ML estimates for known or invented materials (not first-principles results)

Crystal; Symmetry; Case; Functional; Remark; Result
CaHo2ZrN4; Fmm2; (010) surface plane, from the bulk band edges; ML-DFT (r2SCAN); 4f levels left out; ionization potential 3.41 eV
Mn2Si; P4/nmm; (001) surface plane; an ML model of the study of adsorption in HSE06+D4 (starting from r²SCAN's structures); -; HSE06-D4 Ead of Cl -1.68 eV
RbLi2Ga2(BS3)3; P2/c; -; ML-DFT (r2SCAN); -; hole effective mass mh* 2.79 m0
Ba2Ir4PdGe3; P-4m2; -; ML-DFT (r2SCAN); -; plasma frequency ωp 2.86 eV
interface between amorphous Sc0.7Ga0.3O0.91N0.39 and GaN; -; -; ML-r²SCAN with hybrid band edges; "a learned potential made the glass; this method failed a lab check"; electron injection barrier 1.07 eV
Fm-3m Al(110) grown on P4_2/mnm MgTa2O6(101); -; -; ML-r²SCAN+rVV10; this method failed a lab check; ideal work of separation (W_sep) 1.02 J/m2
In0.9375Al0.0625As0.6875P0.3125/Al0.125Ga0.875As0.125Sb0.875 on InP(001); -; -; ML-HSE06 + SOC; this method failed a lab check; valence band offset of In0.9375Al0.0625As0.6875P0.3125 with respect to Al0.125Ga0.875As0.125Sb0.875 -0.76 eV
Pm-3m HfIr3(100)/F-43m GaSb(110); -; -; ML-r²SCAN+rVV10 with HSE06 band edges; this method failed a lab check; Schottky barrier Φn 0.42 eV
CaZn2Si2O7; Cmcm; Si on Zn's site, in the growth that favours it most; ML-r²SCAN with HSE06 band edges; further charges may be stable; defect formation energy E^f for a mid-gap Fermi level 0.20 eV
interface between amorphous Si0.2Sn0.8O2 and 4H-SiC; -; -; ML-r²SCAN with hybrid band edges; "a learned potential made the glass; this method failed a lab check"; electron injection barrier -1.57 eV
Ga3AlN4; P-4m2; at 300 K; ML-DFT (r2SCAN); -; κL (isotopically pure) 155 W m-1 K-1
B10H14C5O; C2221; -; ML-r²SCAN+rVV10; -; average electron effective mass 5.8 m0
W(BF4)2; C2/c; -; ML-hybrid DFT (HSE06); -; electronic part of the relative permittivity (εel) 2.05
Cmc2_1 HfGeTe4(010) grown on R-3m NaTmS2(10-14); -; -; ML-r²SCAN+rVV10; this method failed a lab check; ideal work of separation (W_sep) 0.28 J/m2
Sr2Si3O8; P21/c; (001) surface, from the bulk band edges; ML-hybrid DFT (HSE06); -; ionization potential 6.91 eV
Ti with Tl in solid solution (900 K); -; -; ML-DFT (r2SCAN); -; segregation free energy at grain boundaries (ΔF_seg) -0.33 eV